{"formula": "amorphous Si₀.₉₂B₀.₀₈O₀.₈₆N₀.₇₃", "xc": "ML-DFT (r2SCAN)", "remark": "a learned potential made the glass", "εs": 5.71}
{"formula": "rhombohedral GaHfSe₃", "sg": "R-3, No. 148", "case": "(0001) surface", "xc": "ML-r2SCAN+rVV10", "E_surf [J m⁻²]": 0.12}